| Formula | Symmetry | Case | Functional | Remark | Result |
|---|---|---|---|---|---|
| Al$_4$BC | P3m1, No. 156 | - | ML-r2SCAN | - | bulk modulus 119 GPa |
| a-SiAlON (27.7 at.% Si, 10.8 at.% Al, 41.9 at.% O and 19.7 at.% N) | - | - | ML-r2SCAN+rVV10 | a learned potential made the glass | Young's modulus 139 GPa |
| CuAl3Sb2Te2 | Pmc21 | interstitial Sb | ML-HSE06 | further charges may be stable | transition level above valence band (0/-1) 0.79 eV |
| Tc3Pt on amorphous HfO2 | - | - | ML-r2SCAN | a learned potential made the glass; this method failed a lab check | effective work function 4.30 eV |
| Nb$_2$Th$_7$Hf$_7$As$_4$N$_{18}$ | R3m, No. 160 | (As_Nb + Nb_As) defect complex, charge: 0 | ML-r2SCAN | - | energy to exchange two nearby atoms 4.18 eV |
| ScAgBaSe$_3$ | P2$_1$/m, No. 11 | vanadium substitutional on Sc | ML-HSE06 | further charges may be stable | transition level above valence band (0/-1) 0.56 eV |
| Al$_3$Zn$_2$Ba | P6/mmm, No. 191 | - | ML-r2SCAN | - | energy of formation -0.19 eV per atom |
| POF | Pnma | - | ML-r2SCAN+rVV10 | - | estimated band gap 4.14 eV |